Task: estimate the ML-r2SCAN result for Be₇Zn₂Ga₁₄Fe₇S₃₆ (P6̄c2) (at 300 K).
Answer: percentage share of four-phonon interactions in the scattering of heat-conducting phonons 7.4

Task: estimate the ML-r2SCAN+U result for Ba2TeO4 (P21/c) (at 300 K).
Answer: percentage share of four-phonon interactions in the scattering of heat-conducting phonons 18.7

Q: What does ML-r2SCAN give for Y₄Sc₃BiS₃O₉ (P1) (at 300 K)?
A: The percentage share of four-phonon interactions in the scattering of heat-conducting phonons is 8.9.

Q: What does ML-r2SCAN give for Si₃As₂O₉ (P3₁) (at 300 K)?
A: The percentage share of four-phonon interactions in the scattering of heat-conducting phonons is 25.3.

Q: What does ML-r2SCAN+rVV10 give for Na₂AcScTe₄ (P2/m) (at 300 K)?
A: The percentage share of four-phonon interactions in the scattering of heat-conducting phonons is 12.1.

Q: What does ML-r2SCAN give for RhTaO₄ (Cmcm) (at 300 K)?
A: The percentage share of four-phonon interactions in the scattering of heat-conducting phonons is 4.03.

Task: estimate the ML-r2SCAN result for Rb₂MoSe₄ (Pnma) (at 300 K).
Answer: percentage share of four-phonon interactions in the scattering of heat-conducting phonons 19.8

Task: estimate the ML-r2SCAN result for RbSbO₃ (R3̄) (at 300 K).
Answer: percentage share of four-phonon interactions in the scattering of heat-conducting phonons 6.8

Task: estimate the ML-r2SCAN result for BaZr(AlO₃)₂ (R3̄c) (at 300 K).
Answer: percentage share of four-phonon interactions in the scattering of heat-conducting phonons 11.1

Task: estimate the ML-r2SCAN result for Ga4SnO8 (C2/m) (at 300 K).
Answer: percentage share of four-phonon interactions in the scattering of heat-conducting phonons 4.53

Q: What does ML-r2SCAN+U give for AgVF₆ (P1̄) (at 300 K)?
A: The percentage share of four-phonon interactions in the scattering of heat-conducting phonons is 26.4.

Task: estimate the ML-r2SCAN+rVV10 result for Al4Se3S (P63mc) (at 300 K).
Answer: percentage share of four-phonon interactions in the scattering of heat-conducting phonons 9.1